Values estimated by a neural network for known or invented materials (not simulated directly)

Calculations on an In0.25Ga0.75As0.1875Sb0.8125/InP heterostructure, (110) orientation, at the in-plane lattice constant of MgSe0.1875Te0.8125 with ML-HSE06+SOC (remark: this method failed a lab check) yield a hole barrier from In0.25Ga0.75As0.1875Sb0.8125 into InP of 0.74 eV.

With ML-HSE06, we obtain for Ba3La2Ti2P2O15 (P-3m1, no. 164) an estimated energy band gap of 4.18 eV.

Calculations on MgSb2Se4 (R-3m) with ML-r2SCAN+rVV10 yield a bulk elastic modulus of 37.2 GPa.

With ML-r²SCAN, we obtain for the ZnTe(110)/OsB2 interface a γ_int of 1.78 J m-2.

Calculations on a europium dopant on a scandium site in AgScSe<sub>2</sub> (P-3m1) (at the defect's most favorable μ limit) with ML-r2SCAN with HSE06 band edges (remark: further charges may be stable) yield a formation energy for EF in the middle of the band gap of 0.53 eV.

With ML-r2SCAN with hybrid band edges, we obtain for the Si0.9La0.1O1.95/GaN insulator-semiconductor interface (remark: a learned potential made the glass; this method failed a lab check) an electron barrier from GaN into Si0.9La0.1O1.95 of 3.86 eV.

With ML-r²SCAN, we obtain for a film of largely disordered LuCr on Al2O3, with 7 interfacial O atoms per nm² (remark: a learned potential made the glass; this method failed a lab check) an effective work function of 3.23 eV.

Calculations on CdAl4As4Se (R3m, no. 160) with ML-r²SCAN (remark: without LO-TO splitting) yield a highest optical phonon frequency at Γ of 391 1/cm.

With ML-HSE06+SOC, we obtain for In0.6875Al0.25Ga0.0625As/In0.0625Ga0.9375Sb on GaSb(001) (remark: this method failed a lab check) an electron barrier from In0.6875Al0.25Ga0.0625As into In0.0625Ga0.9375Sb of 0.54 eV.

Calculations on Nb2C2Te (P63/mmc) with ML-r²SCAN yield an estimated energy band gap of 0.00 eV.

Calculations on cadmium polonide (CdPo) (Pnnm, no. 58) with ML-GGA-PBEsol yield an estimated energy band gap of 0.00 eV.

Calculations on P63/m Ca5P3O12F(0001) on P42/nmc HfO2(101) with ML-r2SCAN+rVV10 (remark: this method failed a lab check) yield an ideal work of separation of 1.00 J m-2.

Calculations on Sc4GaTe3 (Pm-3m, no. 221) with ML-HSE06 yield an estimated energy band gap of 0.00 eV.

With ML-r2SCAN+rVV10 with HSE06 band edges, we obtain for cubic AlAs(110) on a tetragonal Rb2CaH4(001) substrate a hole barrier from AlAs into Rb2CaH4 of 0.23 eV.

With ML-HSEsol, we obtain for LiBaGaP2 (P21/c, no. 14) an estimated energy band gap of 1.40 eV.

Calculations on a hexagonal NdGa2(10-11) contact to tetragonal AgGaSe2(101) with ML-r2SCAN+rVV10 with HSE06 band edges (remark: this method failed a lab check; 4f levels left out) yield an n-type Schottky barrier height of 0.14 eV.